Ag4ZrTe4 [I-42m] was studied in ML-DFT (r2SCAN), where its density equals 6.28 g/cm³.

Rb2NpI5Cl [I4mm] was studied in ML-r²SCAN+rVV10, where its predicted band gap with spin-orbit coupling equals 1.09 eV.

N at the Sn position in chalcopyrite MgSnSb$_2$ was studied in ML-hybrid DFT (HSE06) (remark: further charges may be stable), where its transition level below conduction band (+1/0) equals 0.60 eV.

Within ML-DFT (r2SCAN), BaSrZr$_2$Sn$_6$O$_{18}$ [P2$_1$, No. 4] is found to have a largest longitudinal g of 16 mV m/N.

Ti$_9$Nb$_2$Co$_{14}$Ni$_4$Sn$_3$ [Pm, No. 6] was studied in ML-DFT (r2SCAN), where its interband ε2 (2 eV) equals 27.1.

Within ML-DFT (r2SCAN), Ca$_5$Au$_2$Sb [I4/mcm, No. 140] is found to have an interband ε2 (0.5 eV) of 41.0.

Within ML-r²SCAN+U, La2Cr3Ga24O46 [P63/mmc] is found to have a distance to the next valence band of its spin of 0.001 eV.

Within ML-r²SCAN+rVV10 and r²SCAN, SrGa$_5$Sb$_3$P$_2$ [P1, No. 1] is found to have a mean longitudinal polar phonon of 23.8 meV.

lanthanum(III) oxide [P-3m1, No. 164] was studied in ML-r²SCAN shifted to the HSE06 gap, where its birefringence at long wavelengths equals 0.028.

Within ML-DFT (r2SCAN), LiYGe [Pnma] is found to have a cohesive energy with spin-orbit coupling of 3.96 eV/atom.

Within ML-hybrid DFT (HSE06), TlI(NO$_3$)Cl$_3$ [P2$_1$/c, No. 14] is found to have a predicted band gap with spin-orbit coupling of 3.21 eV.

CaMnHfO4 [Pmc21] (at 300 K) was studied in ML-r²SCAN+U, where its isochoric heat capacity equals 2.73 MJ/(m³ K).